Machine-learning estimates for known or invented materials (not simulated directly).

| formula | symmetry | system | theory | remark | (0/-1) level relative to the valence band maximum [eV] |
|---|---|---|---|---|---|
| Sr₂V₂O₇ | C2/m | Ni at the vanadium position (Ni_V) | ML-DFT-HSE06 | further charges may be stable | 1.91 |